# Machine-learning estimates for real and hypothetical materials (not simulated directly)

Calculations on amorphous Sb28Si6Se66 with ML-r²SCAN+D3 (remark: a learned potential made the glass) yield an estimated E_g (without band tails) of 1.40 eV.